Properties predicted by machine learning for possibly hypothetical materials (not calculations)

At the ML-r2SCAN level, ScTiMgZn (space group F-43m, cubic) shows a ratio of absorption cross-section to particle volume for a small sphere suspended in water at wavelengths of 400 to 700 nm of 17.9 μm²/μm³.
At the ML-r2SCAN level, P2RhIrAl (space group Imm2) shows a ratio of absorption cross-section to particle volume for a small sphere suspended in water at wavelengths of 400 to 700 nm of 12.6 μm²/μm³.
At the ML-r2SCAN level, La₃Na₄Ga₂ (space group P-62m, hexagonal) shows a ratio of absorption cross-section to particle volume for a small sphere suspended in water at wavelengths of 400 to 700 nm of 28.0 μm²/μm³.
According to ML-r2SCAN, LaLuMgIn (space group F-43m, cubic) has a ratio of absorption cross-section to particle volume for a small sphere suspended in water at wavelengths of 400 to 700 nm of 15.2 μm²/μm³.
At the ML-r2SCAN level, CaPd₈In₄ (space group I4/mmm, tetragonal) shows a ratio of absorption cross-section to particle volume for a small sphere suspended in water at wavelengths of 400 to 700 nm of 23.1 μm²/μm³.
At the ML-r2SCAN level, CrAsP (space group C2/m) shows a ratio of absorption cross-section to particle volume for a small sphere suspended in water at wavelengths of 400 to 700 nm of 7.95 μm²/μm³.
At the ML-r2SCAN level, RhAu₂Al (space group Cmmm, orthorhombic) shows a ratio of absorption cross-section to particle volume for a small sphere suspended in water at wavelengths of 400 to 700 nm of 16.7 μm²/μm³.
At the ML-r2SCAN level, Y₄Ru₃Au (space group Pmmm, orthorhombic) shows a ratio of absorption cross-section to particle volume for a small sphere suspended in water at wavelengths of 400 to 700 nm of 19.6 μm²/μm³.
According to ML-r2SCAN, Zr₃RhRaAuZn₃ (space group P-6, hexagonal) has a ratio of absorption cross-section to particle volume for a small sphere suspended in water at wavelengths of 400 to 700 nm of 16.5 μm²/μm³.
At the ML-r2SCAN level, CaMgAgGa (space group F-43m) shows a ratio of absorption cross-section to particle volume for a small sphere suspended in water at wavelengths of 400 to 700 nm of 23.2 μm²/μm³.
According to ML-r2SCAN, MnCu₅Ir₂ (space group I4/mmm, tetragonal) has a ratio of absorption cross-section to particle volume for a small sphere suspended in water at wavelengths of 400 to 700 nm of 13.4 μm²/μm³.
According to ML-r2SCAN, Ca₃Y₅Tl₆Ge₂Pt₂ (space group R3m, rhombohedral) has a ratio of absorption cross-section to particle volume for a small sphere suspended in water at wavelengths of 400 to 700 nm of 16.0 μm²/μm³.
At the ML-r2SCAN level, FeRh₄IrIn₂ (space group P4/mmm, tetragonal) shows a ratio of absorption cross-section to particle volume for a small sphere suspended in water at wavelengths of 400 to 700 nm of 12.2 μm²/μm³.
According to ML-r2SCAN, EuBiSbPd₂ (space group P3₁21, trigonal) has a ratio of absorption cross-section to particle volume for a small sphere suspended in water at wavelengths of 400 to 700 nm of 22.1 μm²/μm³.
At the ML-r2SCAN level, Zr₂WB₆ (space group P6/mmm, hexagonal) shows a ratio of absorption cross-section to particle volume for a small sphere suspended in water at wavelengths of 400 to 700 nm of 18.2 μm²/μm³.
According to ML-r2SCAN, Y₂ScBi₉P₃ (space group Pm, monoclinic) has a ratio of absorption cross-section to particle volume for a small sphere suspended in water at wavelengths of 400 to 700 nm of 11.3 μm²/μm³.
According to ML-r2SCAN, Cr2Ni3Ge (space group P-3m1) has a ratio of absorption cross-section to particle volume for a small sphere suspended in water at wavelengths of 400 to 700 nm of 12.8 μm²/μm³.
According to ML-r2SCAN, LaCuSi₃Ru (space group Pm, monoclinic) has a ratio of absorption cross-section to particle volume for a small sphere suspended in water at wavelengths of 400 to 700 nm of 12.6 μm²/μm³.
At the ML-r2SCAN level, ScIrLiAl (space group F-43m) shows a ratio of absorption cross-section to particle volume for a small sphere suspended in water at wavelengths of 400 to 700 nm of 17.5 μm²/μm³.
According to ML-r2SCAN, Au₉Al₂Bi (space group P4/mmm, tetragonal) has a ratio of absorption cross-section to particle volume for a small sphere suspended in water at wavelengths of 400 to 700 nm of 17.5 μm²/μm³.
According to ML-r2SCAN, CoRu₄Rh₄ (space group P6₃/mmc, hexagonal) has a ratio of absorption cross-section to particle volume for a small sphere suspended in water at wavelengths of 400 to 700 nm of 6.14 μm²/μm³.
At the ML-r2SCAN level, La₂Pr₄Hf₃Mg₃As₁₂ (space group P1, triclinic) shows a ratio of absorption cross-section to particle volume for a small sphere suspended in water at wavelengths of 400 to 700 nm of 11.4 μm²/μm³.
At the ML-r2SCAN level, YSn₆In₂ (space group Immm, orthorhombic) shows a ratio of absorption cross-section to particle volume for a small sphere suspended in water at wavelengths of 400 to 700 nm of 8.56 μm²/μm³.
According to ML-r2SCAN, Mg₂CaPt₄In₃ (space group P-4m2, tetragonal) has a ratio of absorption cross-section to particle volume for a small sphere suspended in water at wavelengths of 400 to 700 nm of 24.0 μm²/μm³.